Machine-learning estimates, not calculations

* cubic ScPt3(100)/orthorhombic Ir2Si(100) interface: ML-r²SCAN+rVV10 work of separation 4.41 J m⁻²
* Pnma Ru4Si3(001) on P63/mmc TlInS2(10-10): ML-r²SCAN+rVV10 (remark: this method failed a lab check: work of separation) work of separation 1.22 J m⁻²
* cubic LaH2(111)/trigonal SrMg2Sb2(0001) interface: ML-r²SCAN+rVV10 (remark: this method failed a lab check: work of separation) work of separation 0.97 J m⁻²
* rhombohedral Ni3C(11-23)/rhombohedral RbHoO2(10-14) interface: ML-r²SCAN+rVV10 (remark: this method failed a lab check: work of separation) work of separation 1.19 J m⁻²
* Au(001) coating on B-terminated YB2(0001): ML-r²SCAN+rVV10 (remark: this method has passed no lab check, and failed one on pairs that react) work of separation 3.32 J m⁻²
* P-Ti3AlC(100)/cubic antiperovskite Ca3PN(100) interface: ML-r²SCAN+rVV10 (remark: this method failed a lab check: work of separation) work of separation 1.61 J m⁻²
* cubic SrCl2(111)/tetragonal Ba2SnO4(001) interface: ML-r²SCAN+rVV10 work of separation 0.29 J m⁻²
* Pm-3m YB6(110) on Fm-3m Ag(100): ML-r²SCAN+rVV10 work of separation 1.96 J m⁻²
* cubic HfB12(111)/D019 Ti3Al(0001) interface: ML-r²SCAN+rVV10 work of separation 7.39 J m⁻²
* C15 PrPt2(100)/cubic NbO(100) interface: ML-r²SCAN+rVV10 work of separation 3.37 J m⁻²
* Al(001) coating on WB(110): ML-r²SCAN+rVV10 (remark: this method has passed no lab check, and failed one on pairs that react) work of separation 2.87 J m⁻²
* trigonal Zr5Te6(10-10)/H-phase Ti2AlN(0001) interface: ML-r²SCAN+rVV10 work of separation 2.83 J m⁻²